* triclinic La<sub>36</sub>Mo<sub>5</sub>SeO<sub>72</sub> (space group P-1), T = 300 K: ML-r2SCAN isotopically pure lattice thermal conductivity 2.43 W/(m K)
* TiSi<sub>2</sub>/GaN(0001) metal-semiconductor junction: ML-r2SCAN interface energy 0.84 J/m²
* Pnma LaYO3(110) on C2/c Ta2O5(110): ML-r2SCAN+rVV10 (remark: this method failed a lab check) work of separation 2.04 J/m²
* Ni<sub>3</sub>Se<sub>2</sub>(10-11)/cubic HfO<sub>2</sub>(111) contact: ML-r2SCAN+rVV10 with HSE06 band edges (remark: this method failed a lab check) electron barrier 1.90 eV
* orthorhombic LaYMgO<sub>4</sub> (space group Pbcm), Y vacancy diffusion, ion charge: 2, path: the easiest: ML-HSE06 on a learned potential's paths migration barrier 2.71 eV
* monoclinic Cd<sub>3</sub>SO<sub>2</sub> (space group Cc): ML-r2SCANh static dielectric constant 10.7
* amorphous P oxynitride with 60% N: ML-r2SCAN (remark: a learned potential made the glass) static dielectric constant 7.00
* cubic Zr<sub>2</sub>MoNb (space group Fm-3m), (110)-oriented surface: ML-RPBE adsorption energy of S by RPBE -3.21 eV
* tetragonal LaCoNiSi<sub>2</sub> (space group I-4m2): ML-HSE06 estimated band gap 0.00 eV
* HfSe<sub>2</sub> monolayer supported on Cd(10-10): ML-r2SCAN+rVV10 unrelaxed work of separation 0.43 J/m²
* cubic Cu (space group I-43m), Ir in dilute solid solution: ML-r2SCAN heat of solution from its element 0.32 eV
* CdS0.4375Se0.5625/InAs on InP(001): ML-HSE06+SOC (remark: this method failed a lab check) hole barrier from the first layer into the second -1.08 eV
* TiSi(001)/SnO<sub>2</sub>(100) contact: ML-r2SCAN+rVV10 with HSE06 band edges (remark: this method failed a lab check) electron barrier -0.48 eV
* rhombohedral Co<sub>2</sub>Sn<sub>3</sub>Se<sub>3</sub> (space group R-3): ML-DD-RSH-CAM with spin-orbit coupling estimated band gap 0.89 eV
* silicon scandium aluminum germanium oxide glass (Si<sub>0.55</sub>Sc<sub>0.19</sub>Al<sub>0.14</sub>Ge<sub>0.12</sub>O<sub>1.835</sub>): ML-r2SCAN with HSE06's shift (remark: a learned potential made the glass; this method failed a lab check) estimated Tauc gap 6.08 eV
* orthorhombic Gd<sub>3</sub>AgTe<sub>2</sub>Br<sub>6</sub> (space group Pnma), T = 300 K: ML-r2SCAN isotopically pure lattice thermal conductivity 0.49 W/(m K)